ML-r2SCAN+rVV10 gives amorphous Ti34Zr33Hf27La6 oxide (remark: a learned potential made the glass) an energy of formation ΔE<sub>f</sub> of -3.59 eV atom⁻¹.
ML-r2SCAN+rVV10 gives amorphous Si<sub>23</sub>As<sub>30</sub>S<sub>47</sub> (remark: a learned potential made the glass) an energy of formation ΔE<sub>f</sub> of -0.34 eV atom⁻¹.
ML-r2SCAN+rVV10 gives amorphous Ti45Si39Zr16 oxide (remark: a learned potential made the glass) an energy of formation ΔE<sub>f</sub> of -3.20 eV atom⁻¹.
ML-r2SCAN+rVV10 predicts that amorphous Al63Sc25Zr12 oxide (remark: a learned potential made the glass) has an energy of formation ΔE<sub>f</sub> of -3.42 eV atom⁻¹.
ML-r2SCAN+rVV10 gives amorphous Al68Ni21Si11 oxide (remark: a learned potential made the glass) an energy of formation ΔE<sub>f</sub> of -2.95 eV atom⁻¹.
ML-r2SCAN+rVV10 gives amorphous Y55Al23Si22 oxide (remark: a learned potential made the glass) an energy of formation ΔE<sub>f</sub> of -3.54 eV atom⁻¹.
ML-r2SCAN+rVV10 predicts that amorphous 69ZnO·11.3Ta<sub>2</sub>O<sub>5</sub>·7.7Ga<sub>2</sub>O<sub>3</sub>·11.9ZrO<sub>2</sub> (remark: a learned potential made the glass) has an energy of formation ΔE<sub>f</sub> of -2.28 eV atom⁻¹.
ML-r2SCAN+rVV10 predicts that amorphous S57Pb43 oxide (remark: a learned potential made the glass) has an energy of formation ΔE<sub>f</sub> of -1.73 eV atom⁻¹.